Learned estimates of DFT results for known or invented materials (not calculations):

* Ta₂Ni contact on c-BN (001): ML-r2SCAN meta-GGA interfacial energy γ 3.74 J m-2